# Approximate values from a learned model for materials that may not exist (not first-principles results)

Crystal & Theory & Remark & Static dielectric constant \\
\hline
amorphous GeSiBO$_x$ (Ge:Si:B = 49:44:7) & ML-r2SCAN & a learned potential made the glass & 4.6 \\
amorphous Ga–Ge–Te (20 at.% Ga, 32 at.% Ge and 48 at.% Te) & ML-r2SCAN & a learned potential made the glass & 21 \\
amorphous La-Ti-O-N (cation ratio La:Ti = 86:14, N/(N+O) = 0.5) & ML-r2SCAN & a learned potential made the glass & 29 \\
amorphous NaSiBLuO$_x$ (Na:Si:B:Lu = 42:31:16:11) & ML-r2SCAN & a learned potential made the glass & 6.7 \\
amorphous Ir87Mo13 oxide & ML-r2SCAN & a learned potential made the glass & 15 \\
amorphous Mg83Al17 oxide & ML-r2SCAN & a learned potential made the glass & 10 \\
amorphous In60Mg28Ge12 oxide & ML-r2SCAN & a learned potential made the glass & 14 \\
amorphous SiAlBMgO$_x$ (Si:Al:B:Mg = 76:12:9:3) & ML-r2SCAN & a learned potential made the glass & 4.1 \\
amorphous MgTiGeO$_x$ (Mg:Ti:Ge = 37:33:30) & ML-r2SCAN & a learned potential made the glass & 14 \\
amorphous Ta42Si35Hf23 oxide & ML-r2SCAN & a learned potential made the glass & 11 \\
amorphous Si$_{0.42}$N$_{0.58}$:H (31 at.% H, density 1.956 g/cm³) & ML-r2SCAN & a learned potential made the glass & 5.1 \\
amorphous Al76B16Ti8 oxide & ML-r2SCAN & a learned potential made the glass & 9 \\
amorphous Ge–Te–S (38 at.% Ge, 11 at.% Te and 51 at.% S) & ML-r2SCAN & a learned potential made the glass & 11 \\
amorphous indium zinc gallium oxide (In$_{0.58}$Zn$_{0.24}$Ga$_{0.18}$O$_{1.38}$) & ML-r2SCAN & a learned potential made the glass & 15 \\
amorphous Zn61In39 oxide & ML-r2SCAN & a learned potential made the glass & 14 \\
amorphous Co63Zr37 oxide & ML-r2SCAN & a learned potential made the glass & 18 \\